Estimated by a model fitted to DFT

When the Be_Si substitutional defect directly beside Ca occupying one Si site in low quartz (SiO2) is calculated with surrogate HSE06, the binding energy (positive if they attract) (between neutral defects) is 3.33 eV.
We ran surrogate HSE06 on the 1NN complex of a vacancy left by a missing O atom with B at a site normally held by Ti in rutile TiO2 (P42/mnm) and found that its energy gain upon B_Ti(-1) + v_O(+1) → B_Ti–v_O(0) is 0.37 eV.
We ran surrogate HSE06 on the 1NN complex of the Be_Si substitutional defect with Sn occupying one Si site in 4H-SiC (P63mc) and found that its binding energy, neutral complex from neutral partners is 0.22 eV.
We ran ML-estimated HSE06 on Ge on Al's site next to interstitial C in α-Al2O3 and found that its neutral complex dissociation energy is 2 eV.
When Nb on the Mo sublattice directly beside a single F interstitial in bulk 2H-MoS2 is calculated with surrogate HSE06, the binding energy for E_F pinned at mid-gap is -0.34 eV.
We ran ML-predicted HSE06 on Al replacing a Hf atom next to a Hf vacancy in monoclinic HfO2 and found that its binding energy (positive if they attract) (Al_Hf(-1) + v_Hf(-2) → Al_Hf–v_Hf(-3)) is 0.76 eV.
When Li substituting for La next to Na on the La site in hexagonal La2O3 is calculated with estimated HSE06, the binding energy (positive if they attract) (Li_La(-2) + Na_La(-2) → Li_La–Na_La(-4)) is -0.29 eV.
When the S_O-Y_Si pair in sinoite (Si2N2O) is calculated with ML-HSE06, the binding energy (attraction positive) for S_O(+1) + Y_Si(0) → S_O–Y_Si(+1) is 2.24 eV.